ML estimates for materials that may not exist.

We ran ML-HSE06 on amorphous Si81Al11La8 oxide (remark: a learned potential made the glass) and found that its estimated bandgap with tail states is 5.9 eV.
We ran ML-HSE06 on non-crystalline SiSbSeS (atomic ratio Si:Sb:Se:S = 18:5:9:68) (remark: a learned potential made the glass) and found that its estimated Eg (without band tails) is 2.9 eV.